Estimated by a model fitted to DFT

ML-predicted r2SCAN+rVV10 predicts that Ca₃AsN(100) [Pnma] with a ScAuSn(110) [F-43m] overlayer has a work of separation of 1.6 J/m2. ML-predicted r2SCAN+rVV10 gives Ti₅Si₃(0001) [P6₃/mcm] with a Th(111) [Fm-3m] overlayer a work of separation of 2.7 J/m2.